Estimates for ideal, clean interfaces

## trigonal Co$_2$AlSi$_2$(11$\bar{2}$0) on top of CsCl-type YbPd(110)
ML-r2SCAN+rVV10 results
work of separation W$_{sep}$: 2.86 J/m²

## D03 LaMg$_3$(100) on top of cubic gallium phosphide (110)
ML-r2SCAN+rVV10 results
remark: this method failed a lab check: work of separation
work of separation W$_{sep}$: 1.75 J/m²

## P4/mmm FePt(100) on R-3c LaCuO3(01-12)
ML-r2SCAN+rVV10 results
work of separation W$_{sep}$: 4.34 J/m²

## orthorhombic copper germanium telluride (010) on top of cubic rubidium fluoride (100)
ML-r2SCAN+rVV10 results
remark: this method failed a lab check: work of separation
work of separation W$_{sep}$: 0.21 J/m²

## rhombohedral RbDyO$_2$(0001) on top of orthorhombic strontium carbonate (001)
ML-r2SCAN+rVV10 results
work of separation W$_{sep}$: 0.57 J/m²

## P42/mnm MoO2(100) on Fm-3m ScSe(100)
ML-r2SCAN+rVV10 results
work of separation W$_{sep}$: 1.94 J/m²

## NiAl(110) on Li2SiO3(100) (lithium metasilicate structure)
ML-r2SCAN+rVV10 results
remark: this method failed a lab check: a work of adhesion's change between two substrates
work of separation W$_{sep}$: 0.55 J/m²

## hexagonal magnesium diboride (10$\bar{1}$1) on top of MAX-phase Ti$_2$GaN(10$\bar{1}$1)
ML-r2SCAN+rVV10 results
work of separation W$_{sep}$: 2.91 J/m²